A fitted model's guesses for possibly hypothetical materials:

Crystal; Symmetry; System; Theory; Remark; Transition level above valence band (+1/0) [eV]
tetragonal Hg₂CdZnS₄; I4̄2m, no. 121; F-on-S substitution (F_S); ML-HSE06; further charges may be stable; 1.37
monoclinic CuGaTeSe; Cc, no. 9; Si-on-Ga substitution (Si_Ga); ML-HSE06; further charges may be stable; 1.33
orthorhombic boron thiophosphate (BPS₄); I222, no. 23; Si-on-B substitution (Si_B); ML-HSE06; further charges may be stable; 2.21
monoclinic Ga₃AlN₄; Pm, no. 6; Ag-on-Ga substitution (Ag_Ga); ML-DD-RSH-CAM; further charges may be stable; 0.82